Learned estimates of DFT results for possibly hypothetical materials (not first-principles results)

ML-r²SCAN predicts that rhombohedral Ba₂H₁₈Mg₄Ni₂Sr (space group R3̄m) has a transverse sound velocity of 3.24 km/s.
ML-r²SCAN gives monoclinic InPd₁₈Ta₂Zn₃ (space group P2/c) a density of states at the Fermi energy of 0.468 per eV per atom.